Calculated results with some random noise added

{"formula": "h-BN", "sg": "P63/mmc", "case": "Be on the B site beside Be in place of one B atom", "xc": "approximate HSE06", "transition level for +1/0 relative to the VBM [eV]": 0.04}